| crystal | symmetry | system | theory | remark | result |
|---|---|---|---|---|---|
| monoclinic SnPr$_{2}$La$_{2}$GeTe$_{2}$ | P2/m | - | ML-r2SCAN+rVV10 | 4f levels left out | predicted band gap 0.00 eV |
| film of MoC(10$\bar{1}$0) on AgGaS$_{2}$(101) | - | - | ML-r2SCAN+rVV10 with HSE06 band edges | this method failed a lab check | φ$_{Bn}$ 0.93 eV |
| amorphous Sb18Ag70Te12 | - | - | ML-r2SCAN with HSE06's shift | a learned potential made the glass; this method failed a lab check | predicted band gap energy by the Tauc method 1.35 eV |
| monolayer MoTe2 on TiSe2 | - | - | ML-r2SCAN+rVV10 | - | unrelaxed work of adhesion 0.30 J/m² |
| orthorhombic SnNi$_{3}$ | Cmcm | Ni and Sn on each other's sites, charge: 0 | ML-r²SCAN | - | total energy change on exchanging the positions of two nearby atoms 1.55 eV |
| cubic W$_{4}$SiTe$_{8}$ | F$\bar{4}$3m | - | ML-PBEsol + SOC | - | electron-phonon resistivity at 300 K 137 μΩ·cm |
| Cr7CoBi8O24 | P21/c | - | ML-HSEsol | without LO-TO splitting | highest phonon wavenumber at q = 0 (without LO–TO splitting) 720 cm-1 |
| trigonal YBa$_{3}$Se$_{2}$O$_{9}$ | P$\bar{3}$m1 | - | ML-r²SCAN | - | plasma energy 1.50 eV |
| monoclinic SnBa$_{5}$O$_{4}$Br$_{6}$ | C2/c | - | ML-r2SCAN+rVV10 | - | elastic shear modulus 17.3 GPa |
| a-Te-Sb-Ge (32 at.% Sb and 24 at.% Ge, balance Te) | - | - | ML-r2SCAN+rVV10 | a learned potential made the glass | mass density (ρ) 5.76 g/cc |
| Y18Ti4Al2In3 | C2/m | - | ML-GGA-PBEsol | - | electron-phonon resistivity at 300 K 252 μΩ·cm |
| monoclinic AgBaTe$_{2}$ | P2$_{1}$/c | Ba and Te on each other's sites, charge: 0 | ML-r²SCAN | - | total energy change on exchanging the positions of two nearby atoms 2.70 eV |
| triclinic W$_{2}$ZnNa$_{2}$O$_{8}$ | P$\bar{1}$ | - | ML-HSE | - | predicted band gap 5.09 eV |
| AlAsSb (50% Sb)/AlPSb (37.5% Sb) interface, strained to InP (110) | - | - | ML-HSE06 + SOC | this method failed a lab check | VBO (first layer relative to the second layer) 0.07 eV |
| tetragonal LiYC$_{2}$O$_{6}$ | I$\bar{4}$2d | - | ML-r²SCAN | - | predicted band gap 5.75 eV |
| Zr2Ag3 | P4/nmm | (100) surface | ML-r²SCAN | - | vacuum work function 3.64 eV |
| amorphous Cu57Hf34Sr9 oxide | - | - | ML-r2SCAN+rVV10 | a learned potential made the glass | per-atom formation energy -2.50 eV per atom |
| ScRu/SiGe(100) | - | - | ML-r2SCAN with HSE06 band edges | this method failed a lab check | φ$_{Bn}$ 0.43 eV |
| cubic BSb | F$\bar{4}$3m | $\mathrm{Mg_{B}}$ | ML-r2SCAN with HSE06 band edges | further charges may be stable | trap level E$_{t}$ − E$_{v}$ (0/1-) 0.11 eV |
| GaAs/Zn0.125Mg0.875S on InP(001) | - | - | ML-HSE06 + SOC | this method failed a lab check | VBO (first layer relative to the second layer) 2.26 eV |
| monoclinic FeW$_{2}$Zr$_{2}$B$_{4}$ | C2/m | - | ML-r²SCAN | - | predicted band gap 0.00 eV |
| CsHoS2 | R-3m | - | ML-r2SCAN+rVV10 | - | electron effective mass m* 0.47 m0 |
| orthorhombic PaPbNaS$_{4}$ | Imma | - | ML-r2SCAN+rVV10 | - | predicted band gap 1.49 eV |
| monoclinic SnKBrF$_{4}$ | C2/m | - | ML-HSE | - | predicted band gap 4.25 eV |